Machine-learning estimates, not calculations

surrogate HSE run on 2H-MoS2, complex formed by Sn replacing Mo and the Mo vacancy (remark: shallow levels aren't counted) finished: acceptor ionization energy (0/-1) = 0.18 eV